Surrogate-model predictions for known or invented materials (not calculations):

Calculations on Nb3Mo6As6S16 (#7) with ML-r2SCAN meta-GGA yield an energy of formation of -0.8 eV/atom.